These calculated values have been blurred a little, so none is exact

| Formula | Space group | Case | Theory | Remark | Result |
|---|---|---|---|---|---|
| polar orthorhombic HfO2 | Pca21 | nearest-neighbor pair of a Ta_Hf substitution and a C_O substitution | approximate HSE06 | the host may rearrange around C_O–Ta_Hf(+5) | thermodynamic +5/+3 level above the valence band 2.15 eV |
| cubic diamond (C) | - | As substituting for C paired with the S_C substitutional defect at nearest-neighbour distance | approximate HSE06 | As_C–S_C(+1) has rearranged away from the named sites; the host may rearrange around As_C–S_C(+1) | +2/+1 charge-state transition energy above the VBM 1.71 eV |
| 4H-SiC | - | nearest-neighbor pair of Ti on the Si site and substitutional As on the Si sublattice | approximate HSE06 | - | binding energy of the complex formed via As_Si(+1) + Ti_Si(-1) → As_Si–Ti_Si(0) 0.34 eV |
| MgO | Fm-3m | C migration by the interstitial mechanism, rock-salt, charge 0, unpaired electrons: 2 | approximate HSE06 | - | migration barrier (in all three dimensions) 3.41 eV |
| InGaZnO4 | P2/m | Al on Ga's site next to interstitial F, an ordered alloy | approximate HSE06 | Al_Ga–F_i(+1) can rearrange into a lower defect; Al_Ga–F_i can rearrange into a lower defect; F_i(+1) can rearrange into a lower defect; F_i can rearrange into a lower defect | association energy for Al_Ga(0) + F_i(+1) → Al_Ga–F_i(+1) 0.09 eV |
| alpha-quartz GeO2 | P3121 | substitutional F on the O site and Al substituting for Ge on neighbouring sites | approximate HSE06 | - | ε(+1/0) − E_V 0.66 eV |
| θ-Al2O3 | C2/m | substitutional Si on the Al sublattice beside Hf on the Al site | approximate HSE06 | - | location of ε(0/-1) above the valence band edge 6.65 eV |
| SiGe, ordered as zinc blende (the real alloy is random) | - | vacancy of Ge next to interstitial F | approximate HSE06 | v_Ge–F_i(+1) can rearrange into a lower defect; v_Ge–F_i can rearrange into a lower defect | +1/-1 thermodynamic level (from VBM) -0.28 eV |
| wurtzite AlN | - | nearest-neighbor pair of zirconium in place of one aluminum atom and a titanium atom occupying an aluminum site | approximate HSE06 | - | binding energy with the Fermi level at mid-gap -0.39 eV |
| ZrO2 | P42/nmc | +1 state of Na in interstitial configuration, tetragonal | approximate r2SCAN | With this defect the whole of the smaller supercell can distort from the tetragonal structure, and fall in r2SCAN by 0.2 eV; The lowest form's or the saddle's largest moves, in the smaller cell and then in HSE06, add up to over 0.8 Å, so HSE06's value is less sure | energy barrier for diffusion (excluding formation) (in all three dimensions) 2.89 eV |
| bixbyite In2O3 | Ia-3 | O interstitial | approximate HSE06 | - | transition level above valence band (+2/+1) 0.69 eV |
| YF3 | - | Ta_i in charge state +5, orthorhombic | approximate r2SCAN | The lowest form's or the saddle's largest moves, in the smaller cell and then in HSE06, add up to over 0.8 Å, so HSE06's value is less sure | migration barrier (along [0 1 0]) 1.52 eV |
| zinc-blende GaAs | - | Li at an interstitial site in the first coordination shell of one C atom in place of a host As atom | approximate HSE06 | - | binding energy for E_F pinned at the valence band's top 0.33 eV |
| wurtzite GaN | P63mc | B atom occupying a Ga site | approximate HSE06 | - | energy of the +1/0 transition below the conduction band bottom 2.84 eV |
| HfZrO4 | Pc | nearest-neighbor pair of Ta on the Hf site and Al substituting for Zr, an ordered alloy | approximate HSE06 | the host may rearrange around Al_Zr–Ta_Hf(+2); the host may rearrange around Al_Zr(+1) | binding energy (attraction positive) for Al_Zr(+1) + Ta_Hf(+1) → Al_Zr–Ta_Hf(+2) 0.19 eV |
| beta-Ga2O3 | C2/m | In on Ga's site next to Mg on Ga's site | approximate HSE06 | - | binding energy (positive if they attract) (In_Ga(0) + Mg_Ga(+1) → In_Ga–Mg_Ga(+1)) 0.1 eV |
| zinc-blende InP | - | Mg on In's site next to P on In's site | approximate HSE06 | - | thermodynamic +1/0 level above the valence band 1.15 eV |
| WSe2 | P63/mmc | Br atom at an interstitial site with charge -1, bulk 2H | approximate HSE06 | r2SCAN's barrier changed by -0.36 eV from the smaller supercell to the larger, so it may not be converged in the cell's size | migration barrier (within the (0 0 1) plane) 1.32 eV |
| silicon | - | Se substituting for Si in the first coordination shell of Bi substituting for Si | approximate HSE06 | - | binding energy of the complex formed via Bi_Si(0) + Se_Si(0) → Bi_Si–Se_Si(0) 0.89 eV |
| α-quartz SiO2 | - | C on Si's site next to Sn on Si's site | approximate HSE06 | the host may rearrange around C_Si–Sn_Si(-1); the host may rearrange around C_Si–Sn_Si(-2) | energy of the -1/-2 transition above the valence band top 5.77 eV |
| h-BN | P63/mmc | substitutional nitrogen on the boron sublattice | approximate HSE06 | - | ε(+1/0) − E_V 2.19 eV |
| WS2 | - | interstitial Si atoms in the 0 charge state, bulk 2H | approximate HSE06 | - | activation energy for migration (within the (0 0 1) plane) 0.55 eV |